Estimates from a network trained on simulations for materials that may not exist (not calculations)

ML-r²SCAN predicts that the a-HfO2/crystalline ScZrN2 interface (remark: a learned potential made the glass; this method failed a lab check) has an effective work function of 3.45 eV. ML-r2SCAN+rVV10 gives hexagonal Pt2PdTe2 (P63/mmc) a formation energy of -0.26 eV/atom. ML-r2SCAN+rVV10 gives trigonal Ge2Bi2Se5 (P-3m1) (at 300 K) an isotopically pure lattice thermal conductivity of 1.37 W/(m K). ML-r²SCAN predicts that hexagonal Nb4CuC3 (P63/mmc) has an estimated band gap of 0.00 eV. ML-r²SCAN gives ZrSn2 (Cmmm) a formation energy of -0.39 eV/atom. ML-r²SCAN gives orthorhombic Tl2PbF4 (Pbam) an electron effective mass of 0.67 m_e. ML-RPBE gives a (001)-oriented orthorhombic ZrNbB2 surface (Amm2) an adsorption energy of C by RPBE of 0.39 eV. ML-r2SCAN+rVV10 predicts that a (10-11)-oriented trigonal SnNpTeSeCl surface (P321) has an ionization potential of 4.97 eV. an ML model of a learned potential gives a-SiO2–Al2O3–TiO2 (81.4 mol% SiO2, 13 mol% Al2O3, 5.6 mol% TiO2) a density of 2.29 g/cm³. ML-r2SCAN+rVV10 predicts that triclinic AcLiS2 (P1) has a hole mass of 1.24 m_e. ML-HSE06 + SOC gives the CdS–AlAs0.3125Sb0.6875 heterointerface, (001) orientation, at the in-plane lattice constant of InAs0.5P0.5 (remark: this method failed a lab check) an electron barrier from the first layer into the second of 1.05 eV. ML-r²SCAN gives orthorhombic Ta3Ni4Pt4 (Ama2) an estimated band gap of 0.00 eV. ML-r2SCAN+rVV10 predicts that the orthorhombic Pt2Ge3(100)/tetragonal Bi2MgO6(110) interface, lattice match 2 (remark: this method failed a lab check) has a work of separation of 3.25 J/m². ML-r²SCAN predicts that HoPdNb (P4/nmm) has a formation energy of -0.47 eV/atom. ML-r2SCAN+rVV10 predicts that a-SiO2–Al2O3–TiO2 (71.9 mol% SiO2, 19.8 mol% Al2O3, 8.4 mol% TiO2) (remark: a learned potential made the glass) has a Young's modulus of 79 GPa. ML-r2SCAN+rVV10 gives La4BiS2 (P21/c) a plasma frequency of 1.61 eV.